Estimates, from a fitted model

# ML-estimated forbidden gap [eV]
MgZr2(PS5)2 | 2.33
Ag2MgS4Si | 3.27
HfSeO | 2.48
CsSnCl0.8Br2.2 | 2.05
Sn0.5Cd0.5Se | 0.89
monoclinic Rb0.5K0.5BiO2 (#15) | 2.67
InGeCuTe4 | 0.75
Sr3Ga1.6In0.4P4 | 1.55